Estimates for ideal, clean interfaces

## hexagonal Ta4AlC3(0001) deposited on orthorhombic Sr2Si(010)
ML-r²SCAN+rVV10 results
remark: this method failed a lab check: work of separation
interface separation energy: 2.3 J/m2

## P63/mmc AuSn(10-10) on Fm-3m Co2FeSi(111)
ML-r²SCAN+rVV10 results
interface separation energy: 2.81 J/m2

## Im-3m Fe(110) on P-3m1 CaMg2As2(0001)
ML-r²SCAN+rVV10 results
remark: this method failed a lab check: work of separation
interface separation energy: 1.45 J/m2

## cubic Sc3InN(100) deposited on cubic YSb(100)
ML-r²SCAN+rVV10 results
interface separation energy: 2.37 J/m2